# Learned estimates of DFT results

According to ML-r2SCAN+rVV10 with HSE06 band edges, a NbRu(101)/FeBO3(0001) stack (remark: this method failed a lab check) has an Ec − EF at the interface of 0.99 eV.
At the ML-HSE06 + spin-orbit coupling level, the GaSb0.8125As0.1875/In0.75Al0.25As0.375P0.625 heterojunction on GaSb(001) (remark: this method failed a lab check) shows an Ec(In0.75Al0.25As0.375P0.625) - Ec(GaAs0.1875Sb0.8125) of -0.07 eV.
At the ML-r2SCAN with HSE06's shift level, amorphous Hf83Zr11La6 oxide (remark: a learned potential made the glass; this method failed a lab check) shows a predicted E_Tauc of 5.40 eV.
At the ML-r2SCAN level, a-Si0.56Sc0.44O1.229N0.367 (remark: a learned potential made the glass) shows a predicted band gap (tail states included) of 3.31 eV.
According to ML-r2SCAN, Y12Ni6Ga in Im-3, No. 204 has an intrinsic resistivity at 300 K of 183 μΩ cm.
At the ML-r2SCAN level, Hf3Ti3Zn9O20 in P-3c1, No. 165 shows a conduction-band effective mass of 1.13 m0.
At the ML-HSE06 level, a-Ge24Si7As12Se57 (remark: a learned potential made the glass) shows a predicted electronic band gap ignoring tail states of 2.17 eV.
According to ML-r2SCAN, Ti3Cu4Si6 in I4/mmm, No. 139 has a predicted band gap of 0.00 eV.
At the ML-HSE06 level, a Hf self-interstitial (Hf(i)) in SrHfN2 in Pna2_1, No. 33 (remark: further charges may be stable) shows a (0/-1) level relative to the valence band maximum of 3.07 eV.
According to ML-r2SCAN, WMo3N6 in P63/mcm has a predicted band gap of 0.00 eV.
According to ML-r2SCAN, Rh alloyed with La (T = 600 K) has a segregation free energy at grain boundaries (ΔF_seg) of -1.81 eV.
According to ML-RPBE, the (0 0 1) surface of Mn5Co15Re4Si12Pt36 in P4mm, No. 99 has a DFT-RPBE adsorption energy E_ads of H of -0.31 eV.
At the ML-r2SCAN level, LaZn5 on AlN(000-1) shows an interface energy of 1.59 J/m^2.
According to ML-r2SCAN+rVV10, Pnnm CuSe2(001) on Imma BaAg2(011), fit 4 (remark: this method failed a lab check) has a W_sep of 1.81 J/m^2.
According to ML-r2SCAN with HSE06 band edges, a film of LaZn4 on ZnS(001) (remark: this method failed a lab check) has an Ec − EF at the interface of 0.85 eV.
According to ML-r2SCAN, Cs4Si6O5Sb6 in F23, No. 196 (temperature: 300) has an isotope-pure κph at T = 300 K, averaged over directions (BTE, r2SCAN) of 0.50 W/m·K.